Q: What does ML-r2SCAN give for Ge2IrSm3 (space group Pnma, No. 62)?
A: The plasmonic quality factor −ε1/ε2 at 633 nm is 0.0.

Q: What does ML-r2SCAN give for AlFeIn2 (space group P63/mmc, No. 194)?
A: The plasmonic quality factor −ε1/ε2 at 633 nm is 0.0.